These calculated values have been blurred a little, so none is exact.

The entry for the Mo Σ27(552) GB with interstitial C at site 2 and S substituting for Mo at the compressed site records the approximate r2SCAN (VASP, on a learned potential's structure, grain ang: 15, mesh ang: 32, relaxed ang: 10) segregation energy per defect as -2.57 eV.
Method: approximate HSE06; property: binding energy (positive if they attract) (between neutral defects); structure: Ca on Ga's site next to Hf on Ga's site in beta-Ga2O3 (C2/m); value: 4.30 eV.
We report the approximate HSE06 shift of the band offsets (Al0.25Ga0.75As less GaAs) for N incorporated on the As sublattice at the Al0.25Ga0.75As-on-GaAs(001) interface (1.56 x 10^14 cm^-2) as 0.07 eV.
The approximate HSE06 number for the binding energy (positive if they attract) (between neutral defects) of a B-for-Si substitution paired with a B-for-Si substitution in HfSiO4 (hafnium silicate) (No. 141) (remark: the host may rearrange around B_Si–B_Si(0)) is about 0.43 eV.
The table lists the approximate r2SCAN segregation energy at the deepest site for As in Co at 900 K as about -0.77 eV.
[approximate r2SCAN] The unrelaxed work of separation for crystalline TaYN2/a-ZrO2 (remark: a learned potential made the glass) is about 2.74 J/m².
What does approximate HSE06 give for the binding energy (positive if they attract) (between neutral defects) of an O-for-As substitution paired with a Si-for-Al substitution in zinc-blende aluminum arsenide (No. 216)? 1.6 eV.
Based on approximate HSE06+SOC, the hole barrier from the first layer into the second for AlAs0.0625Sb0.9375/InAs on InAs(001) is estimated at about 0.35 eV.
According to approximate HSE06, the transition level below conduction band (+2/+1) for P on C's site next to interstitial H in C (Fd-3m) (remark: P_C–H_i(+2) is lower with its parts further apart) equals about 4.90 eV.
Checked the approximate r2SCAN binding energy (positive if they attract) (F_O(+1) + Ti_Hf(0) → F_O–Ti_Hf(+1)) for F on O's site next to Ti on Hf's site in HfSiO4 (I41/amd) and got 0.4 eV.
The predicted unrelaxed work of separation for crystalline WZrC2/a-ZrO2, interfacial oxygen 2 nm⁻² (remark: a learned potential made the glass), using approximate r2SCAN, is 4.16 J/m².
The approximate r2SCAN with HSE06 band edges data give the hole barrier for a Rh contact on CdSe(000-1) (remark: this method failed a lab check: a barrier's change between two contacts on one III–V crystal; this method failed a lab check: a barrier's change between two nitrides or other such compounds on Si or Ge) as 1.4 eV.
Property: binding energy (positive if they attract) (Fermi level at the host's own trapped hole's level); system: Mg on Zr's site next to Sr on Zr's site in monoclinic ZrO2 (P21/c) (remark: the host may rearrange around Mg_Zr–Sr_Zr(0); the host may rearrange around Mg_Zr(+2); the host may rearrange around Sr_Zr(+2)); approximate HSE06 value: 0.03 eV.
In the case of Al on Si's site next to N on O's site in Si2N2O (Cmc21), the transition level below conduction band (-1/-2) from approximate HSE06 is 2.63 eV.
The approximate HSE06 value of the segregation energy (from the interior of Ge) for Tl in place of Ge or Si at the interface of Ge on Si0.25Ge0.75(001) (1.59×10¹⁴ per cm²) (remark: the alloy is an ordered stand-in) is 0.0 eV.
